| Crystal | Space group | Method | Remark | Result |
|---|---|---|---|---|
| tetragonal B2SbAs | P41, #76 | ML-r²SCAN+rVV10 | without LO-TO splitting | highest optical phonon frequency at Γ 747 cm^-1 |
| hexagonal SrMgGa4 | P6/mmm, #191 | ML-r2SCAN | - | shear elastic modulus 24.3 GPa |